# Output of a DFT surrogate for possibly hypothetical materials

formula	symmetry	system	functional	remark	ionization energy [eV]
monoclinic TbZrO$_{3}$Cl	C2/m	(20$\bar{1}$) surface	ML-r2SCAN meta-GGA	4f levels left out	7.4
rhombohedral Ca$_{3}$Bi$_{2}$Te$_{6}$	R$\bar{3}$m	(01$\bar{1}$8) surface	ML-r²SCAN+rVV10	-	4.8
Sr2MnN4	Pnma	(210) surface	ML-r2SCAN meta-GGA	-	3.2
orthorhombic Rb$_{2}$Li$_{3}$F$_{5}$	Ibam	(130) surface	ML-r2SCAN meta-GGA	-	6.3